Surrogate-model predictions

Crystal	Symmetry	Case	Method	Remark	Result
wurtzite gallium nitride	-	substitutional C on the N site paired with a Ni interstitial defect (C_N–Niᵢ)	ML-estimated HSE06	-	binding energy (positive if they attract) (C_N(-1) + Ni_i(+2) → C_N–Ni_i(+1)) 1.8 eV
HfO2	Pca21	Si on O's site next to Zr on Hf's site	ML-predicted HSE06	shallow levels aren't counted	transition level above valence band (0/-1) 3.35 eV
alpha-alumina	R3̄c	substitutional S on the O site paired with a Fe interstitial defect (S_O–Feᵢ)	ML-estimated HSE06	shallow levels aren't counted	transition level above valence band (+2/+1) 3.39 eV
3C-silicon carbide	-	substitutional Mo on the C site paired with a K interstitial defect (Mo_C–Kᵢ)	ML-HSE06	-	binding energy (positive if they attract) (Mo_C(+1) + K_i(+1) → Mo_C–K_i(+2)) -0.09 eV